Estimates, from a fitted model

# ML-estimated Debye temperature θ_D [K]
Li₃Zn₂ReSbO₈: 376
yttrium gallium silicide (YGaSi): 394
TeRu₂B₂: 364
ZrNi2Sn0.2Sb0.8: 310
lithium holmium tin germanide (LiHoSn₀.₃Ge₀.₇): 327
silver hafnium sulfide (AgHf₃S₆): 228
LaBiSTeO: 195
VGaOs intermetallic: 362
As₃Pd: 283
Hf3Ni5Ge2 (P4/mbm): 340
GdAl3Co: 377
silver copper niobium oxide (AgCuNbO₄): 321
tetragonal Li(NiS)₂ (I4/mmm): 329
monoclinic Al₄Pd₉ intermetallic (P2₁/c): 321
Y₃Al₀.₀₃Pt₀.₉₇ intermetallic: 182
CuInTeO: 190
LuNi₂B₂N: 390
AuMgPd4: 265
PrSn₅Ir intermetallic: 227
In6RhPb14O6: 128
Al0.93Co1.07: 598
ZrPd2Ge: 225
cerium iridium silicide (CeIrSi₂): 284
SrAsPt₃: 188